ML-r2SCAN+rVV10 gives Al1 Ba2 Ni2 [P4/mbm] a bulk modulus of 37 GPa.